{"formula": "Ba1 Mn1 O3", "sg": "C222_1", "xc": "ML-HSE06 hybrid DFT", "electronic contribution to the dielectric constant": 5.01}
{"formula": "HGdP4O12", "sg": "C2/c", "xc": "ML-HSE06 hybrid DFT", "electronic contribution to the dielectric constant": 2.52}
{"formula": "Ga3 H2 Mg2 O6 P1", "sg": "P-1", "xc": "ML-HSE06 hybrid DFT", "electronic contribution to the dielectric constant": 3.16}
{"formula": "SrCa2(AsO4)2", "sg": "R-3", "xc": "ML-r2SCAN meta-GGA", "electronic contribution to the dielectric constant from r2SCAN": 3.21}
{"formula": "Be5 Sr1 Te6", "sg": "C2/m", "xc": "ML-HSE06 hybrid DFT", "electronic contribution to the dielectric constant": 6.59}
{"formula": "Br1 O7 P5", "sg": "P-3m1", "xc": "ML-HSE06, on the structure from r2SCAN+U", "high-frequency dielectric constant (HSE06)": 3.02}
{"formula": "BaMnF4", "sg": "Cmc21", "xc": "ML-HSE06 hybrid DFT", "electronic contribution to the dielectric constant": 2.30}
{"formula": "Ba24 Fe1 Mo7 O48", "sg": "P1", "xc": "ML-r2SCAN meta-GGA", "electronic contribution to the dielectric constant from r2SCAN": 4.54}
{"formula": "O2 Rb1 Sc1", "sg": "R-3m", "xc": "ML-HSE06 hybrid DFT", "electronic contribution to the dielectric constant": 3.54}
{"formula": "As2 Te3", "sg": "P6_3cm", "xc": "ML-r2SCAN meta-GGA", "electronic contribution to the dielectric constant from r2SCAN": 27.3}
{"formula": "SiGe(PO4)2", "sg": "C2/m", "xc": "ML-HSE06 hybrid DFT", "electronic contribution to the dielectric constant": 3.03}
{"formula": "Mg1 O6 Pd1 Te1", "sg": "P1", "xc": "ML-HSE06 hybrid DFT", "electronic contribution to the dielectric constant": 5.08}
{"formula": "SrSn2F11", "sg": "Cmmm", "xc": "ML-r2SCAN and HSE06", "electronic contribution to the dielectric constant": 2.02}
{"formula": "As1 Cs1 Se3", "sg": "I2_12_12_1", "xc": "ML-r2SCAN meta-GGA", "electronic contribution to the dielectric constant from r2SCAN": 5.20}
{"formula": "Cr1 O4 Ta1", "sg": "P-1", "xc": "ML-r2SCAN+U and HSE06", "electronic contribution to the dielectric constant": 5.03}
{"formula": "Bi7 Ga8 Se8 Te1", "sg": "P2_1/c", "xc": "ML-r2SCAN meta-GGA", "electronic contribution to the dielectric constant from r2SCAN": 9.9}